Estimates, from a fitted model

# ML-estimated energy gap [eV]; ML-estimated heat of formation [eV/atom]
La7Nb3Mg3Se6O15 | 1.67 -3.01
Fe5Pt4Cl2O12 | 1.32 -1.17
Cu2CdSn0.66Ge0.34S4 | 1.55 -0.51
Na3MoBrO4 | 4.46 -2.09
GaKS2 | 3.65 -1.26
Sr4Sm2Ta2PtO13 | 2.77 -3.16
Mo1.08Nd0.001S1.919 | 1.75 -0.97
Na2Hg3P0.2Te3.8 | 1.19 -0.41
Sr2CrBiS5 | 1.08 -1.37
Cs5Fe2As3S2O17 | 3.06 -1.83
Ba2Li2Mn2S5 | 2.47 -1.72
Zn4.56GaSn0.44O7 | 3.05 -1.90
NaInSnSe4 | 2.01 -0.71
Cd3Cu2S4 | 1.67 -0.58
Na2PbC2O4 | 3.41 -1.41
Na2ZnSiSe4 | 3.00 -0.98
Ba3Ho2(AsS4)4 | 2.48 -1.17
LaFe2I3Cl6 | 2.57 -1.34
Tl2SnBr6 | 2.80 -0.93
Zn1.2Cd0.8GeS4 | 3.04 -0.74
MoNi0.1Fe1.9O4 | 1.38 -1.74
Y1.98Sn0.02Te2S (R-3m) | 1.37 -1.85
KTlSe2 | 1.70 -0.75
Sr2TeO | 3.19 -2.50